| formula | space group | system | theory | remark | result |
|---|---|---|---|---|---|
| strontium tellurate | Pnma, orthorhombic | 300 K | ML-r2SCAN | - | wavenumber below which vibrational modes carry 50% of the heat current 52.0 cm⁻¹ |
| MoW3Te4Se4 | P3m1, trigonal | - | ML-r2SCAN+rVV10 | - | cohesive energy with SOC 4.46 eV per atom |
| La3BiO6 | Cmc21 | Bi vacancy | ML-HSE06 | further charges may be stable | E_c − ε(0/+) 2.64 eV |
| NiMgP2O7 | P-1, triclinic | - | ML-r2SCAN | - | largest gap in the vibrational density of states (VDOS) 173 cm⁻¹ |
| SnAgNi9Y3 | Immm, orthorhombic | - | ML-r2SCAN | - | interband ε_2 averaged over 800–2500 nm 49.8 |
| CuCaSbSe3 | Cmcm, orthorhombic | - | ML-r2SCAN | - | band strength A of the most intense IR absorption 814 km/mol |
| TiPtPdNi | Pmmm, orthorhombic | - | ML-r2SCAN | - | real relative permittivity (n² − k²) at 633 nm 8.0 |
| Zn4RhLa | Cmcm, orthorhombic | - | ML-r2SCAN | - | interband imaginary permittivity ε″ at 3 eV 10.8 |
| Sr2RbF5 | Cm, monoclinic | - | ML-r2SCAN+rVV10 | - | net spin moment 0.000 μB/atom |
| Nb3Li9Se4S8 | I-43m, cubic | - | ML-r2SCAN | - | index of refraction (n) 2.20 |
| RhMn8 | I4/mmm, tetragonal | - | ML-r2SCAN | - | elastic tensor component C33 137 GPa |
| CoAg3 | R-3m, rhombohedral | - | ML-r2SCAN | - | spectral reflectance R(λ) at 450 nm 66.8 % |